tetragonal GaGeMg$_2$Si$_4$Sr$_3$ (I4mm)
functional: ML-r²SCAN
remark: without LO-TO splitting
highest zone-center phonon: 389 cm⁻¹

Ti2GeH (P63/mmc), (10-11) surface
functional: ML-r²SCAN
surface energy: 1.74 J/m²

bilayer LuSe3
functional: ML-r2SCAN+rVV10
remark: this method failed a lab check
work of separation: 0.385 J/m²

Pm$\bar{3}$m TmTl(110)/P2/c GdTaO$_4$(010)
functional: ML-r2SCAN+rVV10
remark: this method failed a lab check
work of separation: 1.26 J/m²